# A fitted model's guesses for real and hypothetical materials

Task: estimate the ML-r2SCAN+rVV10 result for a film of V(110) on SnO2(110) (remark: this method failed a lab check).
Answer: work of separation 3.88 J/m²

Q: What does ML-r2SCAN+rVV10 give for a film of trigonal La2O3(0001) on Si(100), coincidence cell 3 (remark: this method failed a lab check)?
A: The work of separation is 1.29 J/m².

Task: estimate the ML-r2SCAN+rVV10 result for a film of ZrS2(0001) on LaNbO4(22-1) (remark: this method failed a lab check).
Answer: work of separation 0.55 J/m²

Q: What does ML-r2SCAN+rVV10 give for a film of Bi3Se4(0001) on PbS(111) (remark: this method failed a lab check)?
A: The work of separation is 0.30 J/m².

Q: What does ML-r2SCAN+rVV10 give for a film of CaTe(100) on Li3NbO4(100) (remark: this method failed a lab check)?
A: The work of separation is 0.48 J/m².

Task: estimate the ML-r2SCAN+rVV10 result for a film of CdP2(010) on AlP(100), coincidence cell 2 (remark: this method failed a lab check).
Answer: work of separation 1.23 J/m²

Task: estimate the ML-r2SCAN+rVV10 result for R-3m Bi2Se3(0001) on P63/mmc Ru(0001) (remark: this method failed a lab check).
Answer: work of separation 1.83 J/m²

Task: estimate the ML-r2SCAN+rVV10 result for a film of SrS(100) on hexagonal MoTe2(0001), coincidence cell 2 (remark: this method failed a lab check).
Answer: work of separation 0.34 J/m²

Q: What does ML-r2SCAN+rVV10 give for a film of cubic ZnS(110) on La4Ti3O12(0001) (remark: this method failed a lab check)?
A: The work of separation is 0.88 J/m².

Task: estimate the ML-r2SCAN+rVV10 result for a film of Nb3B4(001) on SnO(001) (remark: this method failed a lab check).
Answer: work of separation 1.68 J/m²

Task: estimate the ML-r2SCAN+rVV10 result for a film of Ti3Se4(10-10) on BeTe(110) (remark: this method failed a lab check).
Answer: work of separation 0.74 J/m²

Task: estimate the ML-r2SCAN+rVV10 result for a film of Cu15Si4(110) on CaZrO3(100) (remark: this method failed a lab check).
Answer: work of separation 1.36 J/m²

Task: estimate the ML-r2SCAN+rVV10 result for a film of HgCdTe2(100) [zincblende (110)] on ScPtSb(110) (remark: this method failed a lab check).
Answer: work of separation 1.37 J/m²

Q: What does ML-r2SCAN+rVV10 give for a film of ZrC(100) on Th3N4(0001) (remark: this method failed a lab check)?
A: The work of separation is 1.46 J/m².

Q: What does ML-r2SCAN+rVV10 give for a film of Pb(110) on Ba2CaWO6(101) (remark: this method failed a lab check)?
A: The work of separation is 0.75 J/m².

Task: estimate the ML-r2SCAN+rVV10 result for a film of GaP(111)B on B4C(010) (remark: this method failed a lab check).
Answer: work of separation 3.14 J/m²

Q: What does ML-r2SCAN+rVV10 give for a film of Mg(0001) on monoclinic MoO2(010) (remark: this method failed a lab check)?
A: The work of separation is 2.13 J/m².

Task: estimate the ML-r2SCAN+rVV10 result for a film of hexagonal YSi2(11-20) on MoSe2(0001) (remark: this method failed a lab check).
Answer: work of separation 0.47 J/m²

Q: What does ML-r2SCAN+rVV10 give for a film of Co2FeAl(110) on PbSe(110) (remark: this method failed a lab check)?
A: The work of separation is 1.64 J/m².

Task: estimate the ML-r2SCAN+rVV10 result for a film of Si3Ge(110) [diamond structure (100)] on monoclinic BiVO4(010) (remark: this method failed a lab check).
Answer: work of separation 1.61 J/m²

Task: estimate the ML-r2SCAN+rVV10 result for a film of Ta2Te3(20-1) on hexagonal MoTe2(0001) (remark: this method failed a lab check).
Answer: work of separation 0.29 J/m²

Q: What does ML-r2SCAN+rVV10 give for Fm-3m Pb(100) on C2/m In2Ge2O7(110) (remark: this method failed a lab check)?
A: The work of separation is 0.74 J/m².

Q: What does ML-r2SCAN+rVV10 give for a film of CuCrO2(1-102) on CaS(100) (remark: this method failed a lab check)?
A: The work of separation is 0.76 J/m².

Q: What does ML-r2SCAN+rVV10 give for R-3m RbHoO2(0001) on Fd-3m Si(100) (remark: this method failed a lab check)?
A: The work of separation is 0.44 J/m².